Calculated results with some random noise added

Within approximate HSE06, interstitial O immediately neighbouring interstitial O in monoclinic HfO2 is found to have a fixed-charge binding energy for O_i(+1) + O_i(+1) → O_i–O_i(+2) of 0.66 eV.
Within approximate HSE06, a nearest-neighbor pair of a vacancy on the O site and Sr at a Hf site in HfZrO4 (space group Pc) (an ordered alloy) is found to have a binding energy (positive if they attract) (between neutral defects) of 6.36 eV.
Substitutional Sc on the Zr site in the first coordination shell of Cl on the O sublattice in monoclinic ZrO2 was studied in approximate HSE06, where its neutral complex dissociation energy equals 5.17 eV.
Within approximate HSE06, Bi on Si's site next to interstitial O in c-Si is found to have a neutral complex dissociation energy of -0.22 eV.
Al substituting for Y and Si substituting for Y side by side in bixbyite Y2O3 was studied in approximate HSE06, where its binding energy of the neutral pair equals 0.46 eV.
Within approximate HSE06, the Zn-on-Ga substitution directly beside N substituting for O in β-Ga2O3 is found to have a binding energy associated with N_O(+4) + Zn_Ga(-1) → N_O–Zn_Ga(+3) of 1.5 eV.
Within approximate HSE06, the 1NN complex of Ge on the Ga sublattice with Cd substituting for Ga in alpha-GaN is found to have an energy lowering upon pairing, Cd_Ga(0) + Ge_Ga(+1) → Cd_Ga–Ge_Ga(+1) of 0.5 eV.
Within approximate HSE06, the Ge-on-Si substitution as a nearest neighbour of the Ga_Si substitutional defect in alpha-quartz SiO2 is found to have a charge-neutral pair binding energy of 0.33 eV.
One Sr atom in place of a host La atom paired with Y at a site normally held by La at nearest-neighbour distance in hexagonal La2O3 (space group P-3m1) was studied in approximate HSE06 (remark: the host may rearrange around Sr_La–Y_La(+1); the host may rearrange around Sr_La(+1)), where its binding energy (Fermi level at the host's own trapped hole's level) equals 0.18 eV.
A complex of a single Zn vacancy and Ag at a site normally held by Zn at nearest-neighbour separation in wurtzite ZnO was studied in approximate HSE06, where its binding energy (positive if they attract) (Ag_Zn(0) + v_Zn(-1) → Ag_Zn–v_Zn(-1)) equals 0.62 eV.
Within approximate HSE06, the 1NN complex of F substituting for O with the F-on-O substitution in bixbyite Sc2O3 is found to have an association energy for F_O(0) + F_O(0) → F_O–F_O(0) of 0.6 eV.
Within approximate HSE06, a complex of substitutional Hf on the In site and an empty Ga lattice site at nearest-neighbour separation in InGaZnO4 (space group P2/m) (an ordered alloy) (remark: Hf_In–v_Ga(+2) can rearrange into a lower defect; the host may rearrange around Hf_In–v_Ga(+2); Hf_In–v_Ga can rearrange into a lower defect; the host may rearrange around v_Ga(0); v_Ga can rearrange into a lower defect) is found to have a binding energy for Hf_In(+1) + v_Ga(0) + h⁺ → Hf_In–v_Ga(+2) of 1.37 eV.
One Li atom in an interstitial position with N at a site normally held by As as its nearest neighbour in zinc-blende GaAs (space group F-43m) was studied in approximate HSE06 (remark: the host may rearrange around N_As–Li_i(-1)), where its binding energy (positive if they attract) (N_As(0) + Li_i(+1) + 2 e⁻ → N_As–Li_i(-1)) equals 0.24 eV.
Within approximate HSE06, the H_i-O_i complex in bixbyite In2O3 is found to have a binding energy (positive if they attract) (between neutral defects) of 0.98 eV.
Cl replacing a C atom beside As at a Si site in 4H-SiC was studied in approximate HSE06 (remark: As_Si–Cl_C(+4) may not be converged), where its equilibrium binding energy at the valence band's top equals -2.06 eV.
Within approximate HSE06, a nearest-neighbor pair of S at a N site and Ga substituting for Al in wurtzite AlN is found to have a binding energy with the Fermi level at the valence band's top of 0.19 eV.
Within approximate HSE06, a complex of the B-on-C substitution and the Sn_C substitutional defect at nearest-neighbour separation in diamond is found to have a binding energy (positive if they attract) (Fermi level at the conduction band's bottom) of -0.86 eV.
A vacant Al site beside Hf in place of one Al atom in alpha-Al2O3 (space group R-3c) was studied in approximate HSE06 (remark: v_Al can rearrange into a lower defect), where its complex binding energy, Hf_Al(+1) + v_Al(-2) → Hf_Al–v_Al(-1) equals 1.44 eV.
An empty Si lattice site and an extra F atom between lattice sites on neighbouring sites in zinc-blende SiGe (space group F-43m) (an ordered alloy) was studied in approximate HSE06 (remark: v_Si–F_i(+1) can rearrange into a lower defect; F_i(+1) can rearrange into a lower defect; F_i can rearrange into a lower defect), where its binding energy for E_F pinned at the valence band's top equals 1.52 eV.